At the ML-r2SCAN+U level, CoCl3 (I41/a) shows a bulk elastic modulus of 12.3 GPa.
According to ML-r²SCAN, melt-quenched amorphous Si22.4Sc10.7La2.5O64.5 (remark: a learned potential made the glass) has an estimated E_gap (incl. tail states) of 4.34 eV.
According to ML-r2SCAN+rVV10, Bi1 Ce1 Te3 (No. 160) (T/K = 300) has a phonon thermal conductivity of the isotopically pure crystal of 1.74 W m⁻¹ K⁻¹.
According to ML-r²SCAN, P1 Sn1 Sr4(111) (No. 123) has an E_ads(O) from r2SCAN of -2.12 eV.
At the ML-HSE06 + SOC level, a Si1−xGex (x = 0.0625)/Si1−xSnx (x = 0.03125) heterostructure (substrate: Si0.75Ge0.25(001)) (remark: this method failed a lab check) shows a valence band lineup (first layer measured from the second layer) of -0.01 eV.
According to ML-r²SCAN, Ge1 Na1 Nd1 O3 (No. 12) (remark: 4f levels left out) has an estimated band gap of 2.25 eV.
At the ML-r²SCAN level, YV15NiAgMo3 (I4/mmm) shows a formation energy of -0.01 eV per atom.
According to ML-r2SCAN+rVV10, amorphous Mo37La29Y22Hf12 oxide (remark: a learned potential made the glass) has a density ρ of 6.13 g/cm3.
According to ML-r2SCAN+rVV10, Ba3 Ga4 S4 Se7 Si1 (No. 2) (remark: without LO-TO splitting) has a highest-frequency Γ mode without LO–TO splitting of 502 1/cm.
According to ML-r2SCANh, Br1 Fe1 O3 (No. 185) has a high-frequency dielectric constant ε_∞ of 4.58.
According to ML-r²SCAN, Al5 Cr1 Mo7 N17 Sr2 (No. 65) has an electrical resistivity at 300 K of 66 uOhm cm.
At the ML-r²SCAN level, amorphous Al72Si28 oxynitride with 24% N (remark: a learned potential made the glass) shows a formation energy E_f of -2.55 eV per atom.